Machine-learning estimates, not calculations

[ML-HSE06] 3C-SiC (F-43m), substitutional B on the C site and a single S atom replacing C side by side: charge-conserving binding energy for B_C(-1) + S_C(+2) → B_C–S_C(+1) = 0.95 eV
[ML-HSE06] quartz (SiO2) (P3221), F_O-S_O complex (remark: shallow levels aren't counted): ε(+2/+1) measured down from the conduction band edge = 7.29 eV
[ML-HSE06] HfZrO4 (Pc), P substituting for O beside substitutional Li on the Hf sublattice, an ordered alloy (remark: shallow levels aren't counted): thermodynamic charge transition level (+2/0) from the valence band = 2.78 eV
[ML-HSE06] h-BN (P63/mmc), Ti_B-Zr_B complex: binding energy of the pair in charge state +1 = 0.77 eV
[estimated HSE06] β-Ga2O3, O_Ga-Li_i pair (remark: shallow levels aren't counted): 0/-1 level, VBM-referenced = 3.31 eV
[estimated HSE06] β-Si3N4, H interstitial immediately neighbouring As substituting for N: complex binding energy, As_N(0) + H_i(+1) → As_N–H_i(+1) = 0.37 eV
[estimated r2SCAN] SiGe, ordered as zinc blende (the real alloy is random), interstitial Cr atoms, q = 0: energy barrier for diffusion (excluding formation) = 0.8 eV
[estimated HSE06] diamond (C), nearest-neighbour pair of In occupying one C site and the Au_C substitutional defect (remark: shallow levels aren't counted): energy of the -1/-2 transition above the valence band top = 3.44 eV